These calculated values have been blurred a little, so none is exact

alpha-quartz SiO2, O-site N neighboring Si-site Al by approximate HSE06 (remark: the host may rearrange around Al_Si–N_O(+2)) => pair binding energy (energy released on pairing) for EF at the VBM 2.33 eV
corundum (Al2O3), Al-site Zn neighboring Al-site C by approximate HSE06 (remark: C_Al–Zn_Al(-3) has rearranged away from the named sites; the host may rearrange around C_Al–Zn_Al(-3)) => (−2/−3) triple acceptor level above the valence band 6.23 eV
Si-I, substitutional Ge neighboring substitutional As by approximate HSE06 => pair binding energy (energy released on pairing) for EF at the VBM -0.29 eV
rhombohedral LaAlO3 (R-3c, no. 167), O vacancy neighboring O-site F by approximate HSE06 => pair binding energy (energy released on pairing) for F_O[+1] + V_O[0] → (F_O–V_O)[+1] 0.33 eV
alpha-GaN, Ga vacancy neighboring Ga-site Mg by approximate HSE06 (remark: Mg_Ga–v_Ga(-4) may not be converged; Mg_Ga–v_Ga can rearrange into a lower defect) => pair binding energy (energy released on pairing) for EF at the CBM -1.38 eV
cubic Y2O3 (Ia-3, no. 206), O vacancy neighboring Y-site Zr by approximate HSE06 => (+1/0) donor level above the valence band 4.86 eV
4H-SiC (P63mc), Ge on Si's site next to a vacancy of C by approximate HSE06 => (+2/+1) double donor level above the valence band 1.31 eV
monoclinic HfO2, Hf-site Zr neighboring Hf-site Y by approximate HSE06 => (0/−1) acceptor level above the valence band 0.75 eV
zinc blende GaAs, vacancy-assisted diffusion of substitutional Fe on Ga sites, q=-3, unpaired electrons: 5 by approximate HSE06 => migration barrier for 3D percolation 1.94 eV
wurtzite BeO, Be vacancy neighboring Be-site B by approximate HSE06 => (+1/0) donor level above the valence band 1.34 eV
InGaZnO4 (P2/m, no. 10), Zn-on-Ga antisite defect neighboring O-site N, ordered mixed crystal by approximate HSE06 (remark: the host may rearrange around N_O–Zn_Ga(+2); the host may rearrange around N_O(+3); N_O(+3) may not be converged) => pair binding energy (energy released on pairing) for N_O[+3] + Zn_Ga[−1] → (N_O–Zn_Ga)[+2] 1.92 eV
rutile GeO2 (P42/mnm), Ga on Ge's site next to a vacancy of O by approximate HSE06 => pair binding energy (energy released on pairing) for Ga_Ge[−1] + V_O[+2] → (Ga_Ge–V_O)[+1] 1.23 eV
beta-Si3N4 (P63/m, no. 176), N vacancy neighboring Si-site C by approximate HSE06 (remark: C_Si–v_N can rearrange into a lower defect) => (+1/0) donor level above the valence band 3.09 eV
wurtzite ZnO (P63mc, no. 186), Zn vacancy neighboring O-site F by approximate HSE06 => pair binding energy (energy released on pairing) for F_O[+1] + V_Zn[−2] → (F_O–V_Zn)[−1] 1.49 eV
fcc Ag, vacancy-assisted diffusion of substitutional Sn on Ag sites by approximate r2SCAN => migration barrier for 3D percolation 0.31 eV
hexagonal La2O3 (P-3m1, no. 164), La vacancy neighboring La-site Y by approximate HSE06 (remark: the host may rearrange around Y_La–v_La(0); the host may rearrange around v_La(0)) => pair binding energy (energy released on pairing) for Fermi level at the host's own trapped hole's level 0.12 eV